Neural-network predictions for known or invented materials (not first-principles results)

With ML-HSE06 + spin-orbit coupling, we obtain for a GaAs0.75Sb0.25/In0.1875Ga0.8125As0.75Sb0.25 heterostructure (substrate: GaAs(001)) (remark: this method failed a lab check) an Ec(In0.1875Ga0.8125As0.75Sb0.25) - Ec(GaAs0.75Sb0.25) of -0.14 eV.

Calculations on In0.5Ga0.5As0.9375Sb0.0625/In0.3125Al0.6875P0.5625Sb0.4375 on InP(001) with ML-HSE06 + spin-orbit coupling (remark: this method failed a lab check) yield an Ec(In0.3125Al0.6875P0.5625Sb0.4375) - Ec(In0.5Ga0.5As0.9375Sb0.0625) of 0.81 eV.

With ML-HSE06 + spin-orbit coupling, we obtain for an In0.0625Al0.625Ga0.3125As0.9375P0.0625/InAs heterostructure (substrate: In0.9625Ga0.0375P(001)) (remark: this method failed a lab check) an Ec(InAs) - Ec(In0.0625Al0.625Ga0.3125As0.9375P0.0625) of -0.93 eV.

Calculations on an Al0.75Ga0.25As/Ge heterostructure (substrate: GaAs0.625P0.375(001)) with ML-HSE06 + spin-orbit coupling (remark: this method failed a lab check) yield an Ec(Ge) - Ec(Al0.75Ga0.25As) of 0.03 eV.

With ML-HSE06 + spin-orbit coupling, we obtain for a CdS0.625Se0.375/Cd0.1875Mg0.8125Se0.9375Te0.0625 heterostructure (substrate: ZnTe(001)) (remark: this method failed a lab check) an Ec(Cd0.1875Mg0.8125Se0.9375Te0.0625) - Ec(CdS0.625Se0.375) of 0.91 eV.

With ML-HSE06 + spin-orbit coupling, we obtain for an Al0.1875Ga0.8125As/In0.25Al0.5Ga0.25P heterostructure (substrate: Si0.25Ge0.75(001)) (remark: this method failed a lab check) an Ec(In0.25Al0.5Ga0.25P) - Ec(Al0.1875Ga0.8125As) of -0.13 eV.

With ML-HSE06 + spin-orbit coupling, we obtain for an In0.625Ga0.375As0.9375P0.0625/GaAs heterostructure (substrate: GaP0.3125Sb0.6875(001)) (remark: this method failed a lab check) an Ec(GaAs) - Ec(In0.625Ga0.375As0.9375P0.0625) of 0.25 eV.

With ML-HSE06 + spin-orbit coupling, we obtain for a Si0.75Ge0.125Sn0.125/Si0.5Ge0.5 heterostructure (substrate: Si0.25Ge0.75(001)) (remark: this method failed a lab check) an Ec(Si0.5Ge0.5) - Ec(Si0.75Ge0.125Sn0.125) of 0.06 eV.